formula, symmetry, system, method, remark, result
amorphous Te₂₅Si₁₀S₆₅, -, -, an ML model of a learned potential, -, ρ 3.07 g/cm³
NaPtTi2, P42/mmc, (001) surface, ML-r2SCAN+rVV10, -, surface energy σ 0.56 J/m^2
Ti₃C₂H, P3̄m1, -, ML-r²SCAN, -, unscreened plasma frequency 3.41 eV
amorphous 46.2SnO₂-40.9SiO₂-7.5In₂O₃-5.4ZrO₂ (mol%), -, -, ML-r2SCAN+rVV10, a learned potential made the glass, E_form -2.27 eV atom⁻¹
crystalline PtZn/a-HfO₂ stack, -, -, ML-r²SCAN, a learned potential made the glass, unrelaxed work of separation 1.38 J/m^2
SrCaBN2H, Pnma, -, ML-r²SCAN, -, electron effective mass m* 1.07 mₑ
interface between Pt(001) and Nb₂C(011̄1), -, -, ML-r2SCAN+rVV10, this method failed a lab check, work of separation (WoS) 4.92 J/m^2
YPd₂SnAg, P4/nmm, -, ML-r²SCAN, -, ΔHf -0.61 eV atom⁻¹
TaReSi, Pnma, -, ML-PBEsol, -, ΔHf -0.48 eV atom⁻¹
amorphous 61SiO₂-39HfO₂ (mol%), -, -, ML-r²SCAN, a learned potential made the glass, ε(0) 7.45
bilayer of Zr₂CuS₄, -, -, ML-r2SCAN+rVV10, this method failed a lab check, interlayer separation energy 0.355 J/m^2
Mg₃SiO, Imma, "interstitial Mg diffusion, ion charge: 2, path: the easiest", ML-HSE06 on a learned potential's paths, -, migration barrier Em 0.13 eV